AuCa$_2$Cl$_6$ (No. 55) by ML-HSE06 hybrid DFT → predicted band gap 1.79 eV
cubic BP(110)/cubic BaTe(100) stack by ML-r2SCAN+rVV10 with HSE06 band edges → valence offset (film less substrate) 0.15 eV